# Predictions of a model fitted to DFT for possibly hypothetical materials

formula & symmetry & system & functional & remark & result \\
\hline
β′-NbRu (101) on top of tetragonal CaHI (001) & - & - & ML-r2SCAN+rVV10 & this method failed a lab check & work of separation per unit area 0.55 J m-2 \\
Cu₃VSeS₃ & Pmn2₁ & S_Cu center & ML-hybrid DFT (HSE06) & further charges may be stable & acceptor ionization energy (0/-1) 0.70 eV \\
MgMoPoO₆ & P2₁2₁2 & Mo_Po center, in the growth regime where the defect forms most readily & ML-r2SCAN+rVV10 with HSE06 band edges & further charges may be stable & ΔH_f (E_F = E_VBM + E_g/2) 1.14 eV \\
Cu₂AsPS₄(122) surface & Pmn2₁ & - & ML-DFT (r2SCAN) & - & r²SCAN ΔE_ads(F) 0.19 eV \\
K₃CeBi₃S₈ & R3̄m & - & ML-DFT (r2SCAN) & - & mean κ_lat at 300 K with no phonon–isotope scattering (r2SCAN phonon BTE) 1.41 W/m-K \\
interface between Os (0001) and KCl (110) & - & - & ML-r2SCAN+rVV10 with HSE06 band edges & - & Schottky barrier Φ_n 2.87 eV \\
CaTa₄Mo₅ & P4/mmm & - & ML-DFT (r2SCAN) & - & bulk modulus 145 GPa \\
ZrAg/ZnO (101̄0) interface & - & - & ML-r2SCAN with HSE06 band edges & this method failed a lab check & Schottky barrier Φ_n -0.31 eV \\
Cd3BeS4 & P-43m & Pm on Cd's site, in the growth that favours it most & ML-r2SCAN with HSE06 band edges & further charges may be stable & ΔH_f (E_F = E_VBM + E_g/2) 0.69 eV \\
CrP2 & Cmc21 & - & ML-DFT (r2SCAN) & - & bulk resistivity at room temperature 48 μΩ-cm \\
YCo₂Al₂Pt & P4/mmm & - & ML-DFT (r2SCAN) & - & shear modulus μ 78 GPa \\
NaSrBO₃(101̄) surface & P2₁/c & from the bulk band edges & ML-hybrid DFT (HSE06) & - & ionisation energy 5.37 eV \\
amorphous 64BaO–36GeO₂ (mol%) & - & - & ML-r2SCAN+rVV10 & a learned potential made the glass & Young's modulus (Y) 44.9 GPa \\
Ba₈PtSi₂O₁₄ & C2 & V_O center & ML-hybrid DFT (HSE06) & further charges may be stable & (+1/0) CTL above the VBM 0.93 eV \\
interface between TiN (001) and MgTiO₃ (0001) & - & - & ML-r2SCAN+rVV10 with HSE06 band edges & - & Schottky barrier Φ_n 0.73 eV \\
Cu₂AgZn(001) surface & Pmmn & - & ML-DFT (r2SCAN) & - & E_surf 1.10 J m-2 \\
Hg3TeS2 & Cc & - & ML-DFT (r2SCAN) & - & shear modulus μ 14.2 GPa \\
Nb (110)/single-layer MoSSe (S side down) & - & - & ML-r2SCAN+rVV10 & - & unrelaxed work of adhesion 2.16 J m-2 \\
amorphous Si66Ti22B12 oxide & - & - & ML-r2SCAN+rVV10 & a learned potential made the glass & mass density ρ_m 2.41 g/cm3 \\
amorphous 71.8SiO₂–15.4Y₂O₃–12.8Sc₂O₃ (mol%) & - & - & ML-DFT (r2SCAN) & a learned potential made the glass & estimated E_g (with band tails) 4.53 eV \\
bilayer LuSBr & - & - & ML-r2SCAN+rVV10 & this method failed a lab check & separation energy per unit area 0.220 J m-2 \\
BaLaON & Pca21 & - & ML-DFT (r2SCAN) & - & ε(0) 15.3 \\
tetragonal SnO₂ (100) with a trirutile ZnSb₂O₆ (100) overlayer & - & - & ML-r2SCAN+rVV10 with HSE06 band edges & - & valence band lineup (film measured from the substrate) 0.00 eV \\
Cs6Te3As2Se3 & R3m & temperature: 300 & ML-DFT (r2SCAN) & - & mean κ_lat at 300 K with no phonon–isotope scattering (r2SCAN phonon BTE) 0.250 W/m-K \\